MnAl7Ni5AgPd in P3m1 by ML-DFT-r2SCAN => largest magnetic moment from the spin density integrated over an atomic sphere 3.52 μB
LaY2Ni2 in C2/c by ML-DFT-r2SCAN => largest magnetic moment from the spin density integrated over an atomic sphere 0.10 μB
Mn2Pu in I4_1/amd by ML-DFT-r2SCAN => largest magnetic moment from the spin density integrated over an atomic sphere 4.81 μB
Pd3CuAg3S8 in C2/m by ML-r2SCAN+U => largest magnetic moment from the spin density integrated over an atomic sphere 0.49 μB
NCr2B6 in P6/mmm by ML-DFT-r2SCAN => largest magnetic moment from the spin density integrated over an atomic sphere 2.23 μB
MgIrRu in Cmcm by ML-DFT-r2SCAN => largest magnetic moment from the spin density integrated over an atomic sphere 0.44 μB
Zr2Co4Si5 in Ibam by ML-DFT-r2SCAN => largest magnetic moment from the spin density integrated over an atomic sphere 0.56 μB
PuS3 in P2_1/m by ML-r2SCAN+rVV10 => largest magnetic moment from the spin density integrated over an atomic sphere 4.30 μB